Values estimated by a neural network for real and hypothetical materials:

ML-r2SCAN+rVV10 run on W₃Te₂ (space group I4/mmm) finished: estimated band gap = 0.00 eV
an ML model of a dielectric-dependent hybrid + spin-orbit coupling run on β-(AlₓGa₁₋ₓ)₂O₃ (x = 0.75)/β-AlInₓGa₁₋ₓO₃ (x = 0.5), coherently strained to (010)-oriented β-Ga₂O₃ (remark: this method failed a lab check) finished: hole barrier from the first layer into the second = -0.07 eV
ML-r2SCAN with HSE06 band edges run on YPtSb (space group F-43m), Ge on Sb's site (remark: further charges may be stable) finished: transition level above valence band (0/-1) = 0.00 eV
ML-r2SCAN+rVV10 run on Fr₂NaEuI₆ (space group P1̄) finished: hole mass = 2.25 m_e